Estimates for ideal, clean interfaces

Within ML-r²SCAN+rVV10, fcc Pt(100) on top of tetragonal W2B(101) is found to have a work of separation of 5.9 J/m². orthorhombic SrZnO2(001) on top of hexagonal CuScO2(10-10) was studied in ML-r²SCAN+rVV10, where its work of separation equals 2 J/m². Within ML-r²SCAN+rVV10, rhombohedral Bi(01-12) on top of monoclinic Nb2Se(100) is found to have a work of separation of 1.2 J/m². Within ML-r²SCAN+rVV10, trigonal SrGeTeO6(11-20) on top of hexagonal Na3Sb(0001) is found to have a work of separation of 1.6 J/m². orthorhombic Nb2C(100) on top of monoclinic Ir4Si5(001) was studied in ML-r²SCAN+rVV10, where its work of separation equals 4.2 J/m². cubic YH2(110) on top of post-perovskite CaPtO3(110) was studied in ML-r²SCAN+rVV10 (remark: this method failed a lab check: work of separation), where its work of separation equals 4.8 J/m². anti-ThCr2Si2-type La2BiO2(103) on top of orthorhombic Cr3C2(001) was studied in ML-r²SCAN+rVV10, where its work of separation equals 2 J/m². hexagonal WB2(0001) on top of tetragonal MnF2(100) was studied in ML-r²SCAN+rVV10 (remark: this method failed a lab check: work of separation), where its work of separation equals 1.8 J/m².